These calculated values have been blurred a little, so none is exact.

For reference, the approximate hybrid DFT (HSE06) pairing energy (positive means attraction) for neutral pair from neutral constituents for a pair made of a P dopant on a Si site and an Y dopant on a Hf site in hafnon (HfSiO₄) is about 7.04 eV.
System: a pair made of a S dopant on an O site and a Sn dopant on a Si site in alpha-quartz SiO₂ (P3₂21, trigonal); functional: approximate hybrid DFT (HSE06); pairing energy (positive means attraction) for neutral pair from neutral constituents: about 0.61 eV.
For a pair made of a Hf dopant on an Al site and the O self-interstitial in α-Al₂O₃ (R3̄c, rhombohedral), the pairing energy (positive means attraction) for neutral pair from neutral constituents expected from approximate hybrid DFT (HSE06) is 4.0 eV.
In the case of a pair made of N at a substitutional site and Sb at a substitutional site in diamond-cubic Ge, the pairing energy (positive means attraction) for neutral pair from neutral constituents from approximate hybrid DFT (HSE06) is 1.47 eV.
In the approximate hybrid DFT (HSE06) description of a pair made of a C dopant on an O site and a H interstitial defect in monoclinic HfO₂ (P2₁/c, monoclinic), the pairing energy (positive means attraction) for neutral pair from neutral constituents is 4.30 eV.
